1. TiNb₅Pt₂ (P4̄m2), neutral platinum vacancy, Pt-rich growth conditions: ML-DFT (r2SCAN) formation energy 4.92 eV
2. a-La₂O₃ deposited on InGaAs₂: ML-r2SCAN with hybrid band edges (remark: a learned potential made the glass; this method failed a lab check) electron barrier 2.70 eV